Estimates, from a fitted model

ML-estimated bandgap [electronvolts]:
CrV₀.₁Nb₀.₉O₄: 2.34
Cu₂NbO₆: 1.58
LiZn4B3O8.94S0.06: 2.85
NaFe(PS₃)₂: 1.73
Cu1.8048K0.1152O0.78N0.3: 1.62
Cd3EuP3: 1.20
Ho6Ge6Sb4Se27: 1.26
Fd3̄m Al₂Ni₀.₆₇Cu₀.₃₃O₄: 2.85